Task: estimate the ML-HSE06 + SOC result for In0.125Ga0.875As0.6875Sb0.3125/In0.0625Ga0.9375As0.3125P0.6875, pseudomorphic on InP(001) (remark: this method failed a lab check).
Answer: valence band lineup (In0.125Ga0.875As0.6875Sb0.3125 measured from In0.0625Ga0.9375As0.3125P0.6875) 0.27 eV

Q: What does ML-RPBE give for the (10-10) surface of Ti5ZnSb3 (P63/mcm)?
A: The E_ads of CO (RPBE) is -2.00 eV.

Q: What does ML-r²SCAN+U give for ZnIn2(AsO4)2(OH)2 (P21/c, No. 14)?
A: The formation energy is -1.59 eV/atom.

Q: What does ML-DFT-r2SCAN give for Hf8ON7 (Fm-3m, No. 225)?
A: The estimated band gap is 0.00 eV.

Task: estimate the ML-DFT-r2SCAN result for Zr8NbN9 (I4/mmm).
Answer: shear modulus μ 157 GPa

Task: estimate the ML-DFT-r2SCAN result for CrAs3 (C2/m, No. 12).
Answer: estimated band gap 0.00 eV

Q: What does ML-DFT-r2SCAN give for SiAg(SeO3)2 (P-1, No. 2) (remark: without LO-TO splitting)?
A: The highest-frequency Γ mode without LO–TO splitting is 967 1/cm.

Q: What does ML-DFT-r2SCAN give for NaLiIn2Se4 (I-4)?
A: The estimated band gap is 1.99 eV.

Task: estimate the ML-DFT-r2SCAN result for the (112) surface of C3H6ON2 (I41/a).
Answer: ionization energy 6.13 eV

Q: What does ML-DFT-HSE06 give for a N_{Te} center in ordered Ba0.5Ca0.5Te2 (P4/nbm, No. 125) (remark: further charges may be stable)?
A: The acceptor level (0/-) above E_v is 0.03 eV.

Task: estimate the ML-r²SCAN+rVV10 result for Rb2Y2HfTe6 (P21/c, No. 14).
Answer: m_h* 0.44 m_0

Task: estimate the ML-HSE06 + SOC result for InGaAs (In fraction 0.3125)/HgMgSe (Hg fraction 0.25), pseudomorphic on InP(001) (remark: this method failed a lab check).
Answer: conduction band lineup (Hg0.25Mg0.75Se measured from In0.3125Ga0.6875As) 0.34 eV

Q: What does ML-DFT-r2SCAN give for K2ZnGeSe2S2 (I-42m)?
A: The total (electronic + ionic) dielectric constant is 8.2.

Task: estimate the ML-DD-RSH-CAM result for a H_{i} center in Y3Au3Sb4 (I-43d, No. 220) (remark: further charges may be stable).
Answer: donor level (+/0) above E_v 0.84 eV

Task: estimate the ML-r²SCAN+rVV10 with HSE06 band edges result for rutile-structured SiO2 (100) covered by Cu (001).
Answer: Φ_Bn 2.26 eV

Q: What does ML-r²SCAN with HSE06 band edges give for a Va_{Y} center in YSc4N5 (C2/m, No. 12) (optimal growth conditions for forming the defect) (remark: further charges may be stable)?
A: The formation energy (E_F = E_g/2) is 5.35 eV.

Q: What does ML-DFT-r2SCAN give for melt-quenched amorphous Fe80Si15Ge5 (remark: a learned potential made the glass; the modulus is about 15% above a fully relaxed glass's)?
A: The Young's modulus E is 149 GPa.

Task: estimate the ML-DFT-r2SCAN result for Ti3VAl2 (Cmmm, No. 65).
Answer: estimated band gap 0.00 eV

Q: What does ML-r²SCAN+rVV10 give for WB (112) covered by Cu (111) (remark: this method failed a lab check)?
A: The work of separation is 3.53 J m⁻².

Q: What does ML-r²SCAN+rVV10 give for body-centered cubic Nb (110) on a cubic CdSe (110) substrate (remark: this method failed a lab check)?
A: The work of separation is 2.11 J m⁻².

Q: What does ML-r²SCAN+U and HSE06 give for Ca2CrMnO6 (P21/c, No. 14)?
A: The total (electronic + ionic) dielectric constant is 32.4.

Q: What does ML-r²SCAN+rVV10 with HSE06 band edges give for cubic BeSe (110)/zinc-blende AgI (100)?
A: The valence band lineup (BeSe measured from AgI) is -0.58 eV.

Q: What does ML-DFT-r2SCAN give for a (10-14)-oriented surface of Ta3Sn2C2 (R-3m, No. 166)?
A: The E_vac − E_F is 4.03 eV.

Task: estimate the ML-DFT-r2SCAN result for ZnSi4NiRh6 (R3m).
Answer: shear modulus μ 84 GPa

Task: estimate the ML-r²SCAN+rVV10 result for face-centered cubic Au (111) on a cubic AlAs (110) substrate (remark: this method failed a lab check).
Answer: work of separation 1.27 J m⁻²

Q: What does ML-DFT-HSE06 give for AgGaSiSe4 (I-4, No. 82)?
A: The optical dielectric constant is 6.39.

Q: What does ML-r²SCAN+rVV10 give for the (010) surface of NbCuTe5 (Cmcm)?
A: The E_vac − E_F is 4.84 eV.

Task: estimate the ML-DFT-r2SCAN result for a (103)-oriented surface of BRh2Bi2 (P4/nmm, No. 129).
Answer: E_vac − E_F 4.23 eV

Task: estimate the ML-r²SCAN+rVV10 result for glassy Sb8Ge14Te78 (remark: a learned potential made the glass).
Answer: density ρ 5.61 g/cm3

Task: estimate the ML-HSE06 + SOC result for Hg0.4375Zn0.0625Cd0.5Te/In0.375Al0.375Ga0.25As0.5Sb0.5, pseudomorphic on GaSb(001) (remark: this method failed a lab check).
Answer: valence band lineup (Hg0.4375Zn0.0625Cd0.5Te measured from In0.375Al0.375Ga0.25As0.5Sb0.5) 0.15 eV

Q: What does ML-DFT-r2SCAN give for Ru4AuSi3 (P-4m2)?
A: The incompressibility is 246 GPa.

Task: estimate the ML-r²SCAN, quasi-harmonic to first order result for TaNiOs (Pnma, No. 62).
Answer: α_V/3 at 300 K (r2SCAN) 6.9 ×10⁻⁶ K⁻¹